Estimated by a model fitted to DFT

{"formula": "P4/nmm CaHCl(001)/P6₃/m Si₃N₄(101̄0) stack", "xc": "ML-predicted r2SCAN+rVV10", "interface separation energy [J/m²]": 0.5}
{"formula": "C2/m Nb₆C₅(111̄)/Fm3̄m TiC(100) stack", "xc": "ML-predicted r2SCAN+rVV10", "interface separation energy [J/m²]": 3}
{"formula": "Fm3̄m CoSi₂(111)/Pm3̄m LiTl(111) stack", "xc": "ML-predicted r2SCAN+rVV10", "interface separation energy [J/m²]": 1.7}
{"formula": "Pnma PbCl₂(001)/P3̄m1 Mg₃Sb₂(0001) stack", "xc": "ML-predicted r2SCAN+rVV10", "interface separation energy [J/m²]": 0.8}
{"formula": "Pm-3n V3Sb(111) on I4/mmm MoSi2(110)", "xc": "ML-predicted r2SCAN+rVV10", "interface separation energy [J/m²]": 4}
{"formula": "R-3m NaTmS2(10-14) on P4mm BaTiO3(100)", "xc": "ML-predicted r2SCAN+rVV10", "interface separation energy [J/m²]": 1.7}
{"formula": "R3m NiS(022̄1)/Fm3̄m HoS(100) stack", "xc": "ML-predicted r2SCAN+rVV10", "interface separation energy [J/m²]": 1.7}
{"formula": "I4/mcm W₅Si₃(100)/I4/mcm Ni₂B(101) stack", "xc": "ML-predicted r2SCAN+rVV10", "interface separation energy [J/m²]": 3.5}
{"formula": "Ta₃N₅(110) covered by V(110)", "xc": "ML-predicted r2SCAN+rVV10", "remark": "this method failed its lab check", "work of interfacial separation per unit area [J/m²]": 3.8}
{"formula": "I4/mcm Mo5Si3(100) on Pm-3n V3Ge(100)", "xc": "ML-predicted r2SCAN+rVV10", "interface separation energy [J/m²]": 4.5}
{"formula": "Fm-3m Ag(111) on Fm-3m VH2(110)", "xc": "ML-predicted r2SCAN+rVV10", "interface separation energy [J/m²]": 1.8}
{"formula": "P63/mmc TaS2(0001) on Pnma TaVO5(100)", "xc": "ML-predicted r2SCAN+rVV10", "remark": "this method failed a lab check: work of separation", "interface separation energy [J/m²]": 0.2}